# Estimates from a network trained on simulations for materials that may not exist

Formula; Symmetry; Case; Theory; Remark; (1-/0) acceptor level above the valence band [eV]
CaAg2WS4; P1; Pm on W's site; ML-r²SCAN with HSE06 band edges; "further charges may be stable; 4f levels left out"; 0.13
FeZr11Sn4O32; P1; Zr on Fe's site; ML-r²SCAN with HSE06 band edges; further charges may be stable; 2.52
AgZnInTe3; Cm; magnesium replacing indium (Mg_In); ML-HSE06; further charges may be stable; 0.04
Ag2BeGeS4; I-4; Be on Ge's site; ML-HSE06; further charges may be stable; 0.55